# Output of a DFT surrogate (not calculations)

With ML-RPBE, we obtain for the PdLiH2 (0001) surface (space group No. 166) a DFT-RPBE adsorption energy E_ads of Cl of -1.13 eV. With an ML model of the study of adsorption in HSE06+D4 (starting from r²SCAN's structures), we obtain for the (001) surface of MgPt6B3 (space group Cm) an O adsorption energy (HSE06+D4) of 0.21 eV. With ML-RPBE, we obtain for the Ru3Lu2Ge (0001) surface (space group No. 194) a DFT-RPBE adsorption energy E_ads of N of -0.85 eV. Calculations on the MoNbGe3 (010) surface (space group No. 63) with ML-DFT-r2SCAN yield a ΔE_CO* (r2SCAN) of -1.26 eV.